Predictions of a model fitted to DFT

ML-r2SCAN+rVV10 run on Rh18H15IO2S (No. 4) finished: cohesion energy calculated with SO coupling = 4.2 eV per atom
ML-r²SCAN run on MnPt12Sn3 (P4/mmm) finished: cohesion energy calculated with SO coupling = 5.0 eV per atom
ML-r²SCAN run on Zr-Lu-Mo compound ZrLuMo (No. 74) finished: cohesion energy calculated with SO coupling = 5.1 eV per atom
ML-r²SCAN run on Mg-Ti-Cu compound MgTiCu2 (No. 123) finished: cohesion energy calculated with SO coupling = 3.6 eV per atom
ML-r²SCAN run on Y2Ir2Ga (C2/c) finished: cohesion energy calculated with SO coupling = 5.7 eV per atom
ML-r²SCAN run on Hf-Pt-Ag-In compound HfPtAgIn (No. 216) finished: cohesion energy calculated with SO coupling = 4.7 eV per atom
ML-r²SCAN run on Mg4Be4Cu3Ir4Rh (No. 129) finished: cohesion energy calculated with SO coupling = 4.4 eV per atom
ML-r²SCAN run on MnCo6Cu11SnPd (No. 123) finished: cohesion energy calculated with SO coupling = 4.0 eV per atom